Within ML-r2SCAN+rVV10, Ba2RaSb2 (space group P4/mbm) is found to have a plasma frequency ω_p of 0.48 eV.